Machine-learning estimates, not calculations

ML-estimated HSE06 run on monoclinic HfO2 in P21/c, monoclinic, N in an interstitial position adjacent to F in an interstitial position (N_i–F_i) finished: complex binding energy (energy cost of separating the pair) for F_i′ + N_i• -> (F_i–N_i)× = 1.02 eV
surrogate HSE06 run on Ge, Na in an interstitial position adjacent to a substitutional S dopant (Na_i–S_Ge) finished: complex binding energy (energy cost of separating the pair) for S_Ge× + Na_i• -> (S_Ge–Na_i)• = 0.63 eV
ML-HSE06 run on MgO in Fm-3m, Nb on Mg's site next to a vacancy of Mg finished: complex binding energy (energy cost of separating the pair) for Nb_Mg• + V_Mg′′ -> (Nb_Mg–V_Mg)′ = 1.09 eV
estimated HSE06 run on ordered Hf0.5Zr0.5O2 in Pc, monoclinic, substitutional Ta on the Hf site adjacent to substitutional Ca on the Hf site (Ta_Hf–Ca_Hf), an ordered alloy finished: complex binding energy (energy cost of separating the pair) for Ca_Hf′′ + Ta_Hf• -> (Ca_Hf–Ta_Hf)′ = 0.42 eV